monoclinic AuBe3K4CsF15 in Cm, No. 8 was studied in ML-DFT-r2SCAN, where its estimated VBM–CBM gap equals 1.08 eV.